triclinic Sr₂NbIn₅Ge₂O₁₅ [P1̄, triclinic]
functional: ML-r2SCAN meta-GGA
me*: 0.4 m_e

triclinic C₁₅H₁₂Br₂N₄O [P1̄, triclinic]
functional: ML-r2SCAN+rVV10
me*: 7 m_e

orthorhombic Cs₄Ta₂Cu₂TeSe₁₀ [Fddd, orthorhombic]
functional: ML-r2SCAN meta-GGA
me*: 3 m_e

monoclinic C₇H₅NSSe [P2₁/c, monoclinic]
functional: ML-r2SCAN+rVV10
me*: 4 m_e

trigonal GaInPuCl₆ [P3̄1c, trigonal]
functional: ML-r2SCAN+rVV10
me*: 31 m_e

C8H4F3N [P21/c]
functional: ML-r2SCAN+rVV10
me*: 5 m_e

orthorhombic Ce₂(BeN₂)NCl [Cmmm, orthorhombic]
functional: ML-r2SCAN meta-GGA
me*: 12 m_e

orthorhombic NaInCl₄ [Pbcn, orthorhombic]
functional: ML-r2SCAN+rVV10
me*: 0.6 m_e